According to ML-r2SCAN, Y2Th2UO10 [No. 166] (temperature: 300) has a direction-averaged phonon thermal conductivity of the isotopically pure crystal at 300 K from the Boltzmann transport equation with r2SCAN of 6.4 W/m-K.
According to ML-r2SCAN, CuYS2 [No. 166] has a direction-averaged phonon thermal conductivity of the isotopically pure crystal at 300 K from the Boltzmann transport equation with r2SCAN of 6.0 W/m-K.
At the ML-r2SCAN level, Ba3MgGe4N8 [P42/m] (temperature: 300) shows a direction-averaged phonon thermal conductivity of the isotopically pure crystal at 300 K from the Boltzmann transport equation with r2SCAN of 3.9 W/m-K.
At the ML-r²SCAN+rVV10 level, Ba2La2O2Te3 [C2/m] (at 300 K) shows an isotopically pure lattice thermal conductivity of 2.30 W/m-K.
At the ML-r2SCAN level, Rb2GaSiSn4 [No. 4] (temperature: 300) shows a direction-averaged phonon thermal conductivity of the isotopically pure crystal at 300 K from the Boltzmann transport equation with r2SCAN of 0.74 W/m-K.
At the ML-r²SCAN+U level, Ca2FeOsO6 [No. 14] (temperature: 300 K) shows an isotopically pure lattice thermal conductivity of 5.8 W/m-K.
At the ML-r2SCAN level, Al3Ga3Au2N8 [No. 14] (temperature: 300 K) shows an isotopically pure lattice thermal conductivity of 29.5 W/m-K.
According to ML-r2SCAN, MgCdZn2O4 [No. 121] has a direction-averaged phonon thermal conductivity of the isotopically pure crystal at 300 K from the Boltzmann transport equation with r2SCAN of 16.2 W/m-K.
According to ML-r2SCAN, Hf2Ti3Fe2Ni3Ge5 [No. 216] (temperature: 300 K) has an isotopically pure lattice thermal conductivity of 13.8 W/m-K.
At the ML-r2SCAN level, Gd2OS2 [No. 14] (temperature: 300 K) shows an isotopically pure lattice thermal conductivity of 3.6 W/m-K.
At the ML-r²SCAN+rVV10 level, Pt2HfO6 [No. 12] (temperature: 300 K) shows an isotopically pure lattice thermal conductivity of 41 W/m-K.
According to ML-r2SCAN, lithium manganese(III) oxide (LiMnO2) [No. 141] (temperature: 300) has a direction-averaged phonon thermal conductivity of the isotopically pure crystal at 300 K from the Boltzmann transport equation with r2SCAN of 7.8 W/m-K.
According to ML-r2SCAN, Ca2Si7O16 [No. 117] (temperature: 300 K) has an isotopically pure lattice thermal conductivity of 2.34 W/m-K.
At the ML-r2SCAN level, lanthanum metaphosphate (LaP3O9) [No. 20] shows a direction-averaged phonon thermal conductivity of the isotopically pure crystal at 300 K from the Boltzmann transport equation with r2SCAN of 1.27 W/m-K.
According to ML-r2SCAN, Sr2SiS4 [Fddd] (at 300 K) has an isotopically pure lattice thermal conductivity of 2.08 W/m-K.
At the ML-r²SCAN+U level, SnTiO4 [Cmmm] (at 300 K) shows an isotopically pure lattice thermal conductivity of 17.5 W/m-K.